Properties predicted by machine learning for real and hypothetical materials

monoclinic C8H18Si2 (space group P2_1/c, No. 14), (102) face | ML-DFT-r2SCAN | ionization potential: 5.39 eV
orthorhombic Bi3MgO4TeI (space group Pmn2_1, No. 31), (010) face | ML-DFT-r2SCAN | ionization potential: 5.80 eV